Surrogate-model predictions

ML-predicted HSE06 predicts that the Mn_Hf-N_i complex in monoclinic HfO2 has a stabilization energy of the pair in Mn_Hf(-1) + N_i(+1) → Mn_Hf–N_i(0) of 1.56 eV.
ML-estimated HSE06 predicts that the nearest-neighbour pair of F at an interstitial site and a single C atom replacing N in wurtzite GaN (remark: shallow levels aren't counted) has a +4/+2 level relative to the VBM of 0.36 eV.
ML-HSE06 predicts that the In_La-Zr_La pair in hexagonal La2O3 has a binding energy associated with In_La(-2) + Zr_La(+1) → In_La–Zr_La(-1) of 0.5 eV.
estimated HSE06 predicts that the nearest-neighbour pair of an interstitial Na atom and Ta occupying one Ga site in β-Ga2O3 (C2/m) (remark: shallow levels aren't counted) has a transition level above valence band (+3/+2) of 2.96 eV.
surrogate HSE06 predicts that the Te_O-Ni_i complex in monoclinic ZrO2 has a binding energy (positive if they attract) (Te_O(0) + Ni_i(+2) → Te_O–Ni_i(+2)) of 0.74 eV.
surrogate r2SCAN gives As_int(+5) in tetragonal SrTiO3 a migration enthalpy of 1.84 eV.
ML-HSE06 gives Ge substituting for Al directly beside Al substituting for O in alpha-Al2O3 (remark: shallow levels aren't counted) a transition level above valence band (+6/+4) of 1.58 eV.
ML-estimated HSE06 gives substitutional Li on the Al sublattice paired with Te substituting for N in wurtzite AlN a binding energy (positive if they attract) (Li_Al(-2) + Te_N(+1) → Li_Al–Te_N(-1)) of 2.24 eV.
ML-estimated r2SCAN predicts that chlorine hopping via vacancies in C (Fd-3m) (diamond-cubic, on C's site, paired with a vacancy of C, charge -1) has a hopping barrier for long-range diffusion of 6.75 eV.
ML-estimated HSE06 gives interstitial F in the first coordination shell of the Sb_Si substitutional defect in alpha-quartz SiO2 (P3221) a E_B (neutral) of 4.85 eV.
ML-estimated HSE06 predicts that S substituting for C next to a Sb_C substitution in β-SiC has a charge-conserving binding energy for S_C(+2) + Sb_C(+1) + 2 e⁻ → S_C–Sb_C(+1) of -0.6 eV.
ML-predicted HSE06 gives the Cr interstitial in the first coordination shell of substitutional C on the N site in β-Si3N4 a reaction energy gain for C_N(-1) + Cr_i(+1) → C_N–Cr_i(0) of 1.44 eV.
estimated HSE06 predicts that the I_O-Na_Ga complex in crystalline InGaZnO4, with Ga and Zn ordered in rows has a binding energy (attraction positive) for I_O(+1) + Na_Ga(-2) → I_O–Na_Ga(-1) of 1.41 eV.
ML-estimated HSE06 predicts that the Re-on-Si substitution paired with In at a site normally held by Hf at nearest-neighbour distance in hafnon, HfSiO4 has a pair binding energy for a Fermi level at the conduction band's bottom of -0.77 eV.
ML-estimated HSE06 predicts that chlorine substituting for oxygen next to phosphorus replacing an oxygen atom in wurtzite ZnO has a binding energy associated with Cl_O(+1) + P_O(0) → Cl_O–P_O(+1) of 0.14 eV.
estimated r2SCAN gives Pt(i) in the +2 charge state in rutile GeO2 a migration barrier of 1.13 eV.
ML-estimated HSE06 gives substitutional beryllium on the hafnium sublattice next to a potassium interstitial in HfZrO4 (Pc) (an ordered alloy) a binding energy (positive if they attract) (Be_Hf(-2) + K_i(+1) → Be_Hf–K_i(-1)) of 1.47 eV.
ML-HSE06 predicts that the nearest-neighbour configuration of one Ta atom in place of a host Ga atom and interstitial Li in In0.5Ga0.5As, with In and Ga in alternate (001) planes (the real alloy is mostly random) has a binding energy (positive if they attract) (Ta_Ga(+1) + Li_i(+1) → Ta_Ga–Li_i(+2)) of -0.19 eV.
ML-r2SCAN gives the Fe interstitial with charge +1 in litharge-type SnO a migration barrier of 0.48 eV.
estimated HSE06 predicts that the Cl_As-Si_Ga complex in zinc-blende GaAs (F-43m) has a binding energy at E_F = mid-gap of -0.31 eV.
ML-predicted HSE06 predicts that the Ca_Si-La_Si complex in orthorhombic Si2N2O has a binding energy (positive if they attract) (Ca_Si(0) + La_Si(-1) → Ca_Si–La_Si(-1)) of 1.28 eV.
surrogate r2SCAN gives the +2 state of Ca atom at an interstitial site in zinc-blende BAs a long-range migration barrier of 2.27 eV.
ML-r2SCAN gives interstitial Cu in the 0 charge state in AlAs (F-43m) (zinc-blende) a migration barrier of 0.4 eV.
estimated HSE06 predicts that Cl on Ge's site next to In on Ge's site in diamond-cubic Ge (Fd-3m) has a neutral complex dissociation energy of 1.84 eV.
ML-predicted HSE06 gives a nearest-neighbor pair of a Zr_In substitution and Cu on the In site in bixbyite In2O3 (Ia-3) a reaction energy gain for Cu_In(0) + Zr_In(+1) → Cu_In–Zr_In(+1) of 0.16 eV.
ML-HSE06 gives an antimony atom occupying a silicon site beside bismuth replacing a silicon atom in zinc-blende SiGe (an ordered alloy) a binding energy (Fermi level at mid-gap) of -0.33 eV.
ML-r2SCAN gives the Zn_C–V_C complex in rock-salt TaC an energy barrier for diffusion (excluding formation) of 4.04 eV.
surrogate r2SCAN predicts that Co_int, q = -1 in silicon has an energy barrier for diffusion (excluding formation) of 0.46 eV.
surrogate HSE06 gives the 1NN complex of a single N atom replacing O with I occupying one O site in rhombohedral LaAlO3 (remark: shallow levels aren't counted) a transition level above valence band (+1/0) of 1.96 eV.